A fitted model's guesses for possibly hypothetical materials (not simulated directly).

We ran ML-r2SCAN meta-GGA on RbMg28Zn2AgO31 (space group I4/mmm) and found that its phonon contribution to the Helmholtz free energy (T = 50 K) is 69.4 meV per atom.
When IrCr (space group Pnma) is calculated with ML-r2SCAN meta-GGA, the phonon contribution to the Helmholtz free energy (T = 50 K) is 33.4 meV per atom.
When barite-type potassium perchlorate is calculated with ML-r2SCAN meta-GGA, the phonon contribution to the Helmholtz free energy (T = 50 K) is 82.4 meV per atom.
We ran ML-r2SCAN+U on CaSmNiFeO6 (space group P4/mmm) and found that its phonon contribution to the Helmholtz free energy (T = 50 K) is 58.6 meV per atom.
When Ca5Ge2P6 (space group Pbam) is calculated with ML-r2SCAN meta-GGA, the phonon contribution to the Helmholtz free energy (T = 50 K) is 38.0 meV per atom.
When AgSDyO (space group Pnnm) is calculated with ML-r2SCAN meta-GGA, the phonon contribution to the Helmholtz free energy (T = 50 K) is 38.2 meV per atom.
We ran ML-r2SCAN+rVV10 on DySBr (space group Pmmn) and found that its phonon contribution to the Helmholtz free energy (T = 50 K) is 27.3 meV per atom.
When In3TaO7 (space group P-1) is calculated with ML-r2SCAN meta-GGA, the phonon contribution to the Helmholtz free energy (T = 50 K) is 61.8 meV per atom.
We ran ML-r2SCAN+rVV10 on Rb2PaI2Cl4 (space group I4/mmm) and found that its phonon contribution to the Helmholtz free energy (T = 50 K) is 15.4 meV per atom.
When KErS2 (space group R-3m) is calculated with ML-r2SCAN+rVV10, the phonon contribution to the Helmholtz free energy (T = 50 K) is 31.9 meV per atom.
When Sr2CuTeO6 (space group P-1) is calculated with ML-r2SCAN meta-GGA, the phonon contribution to the Helmholtz free energy (T = 50 K) is 58.9 meV per atom.
We ran ML-r2SCAN meta-GGA on SmO(OH) (space group P21/m) and found that its phonon contribution to the Helmholtz free energy (T = 50 K) is 114.5 meV per atom.